# Neural-network predictions for materials that may not exist

Formula; Symmetry; Theory; Predicted band gap [eV]
HgZnAs4; P1; ML-r²SCAN+rVV10; 0.56
MoO₅Se; P1̄; ML-r²SCAN+U; 2.08
Ag₂KCl₃; Cmcm; ML-r²SCAN+rVV10; 2.38
AlHg₃CuO₅; P3̄m1; ML-r²SCAN+rVV10; 0.10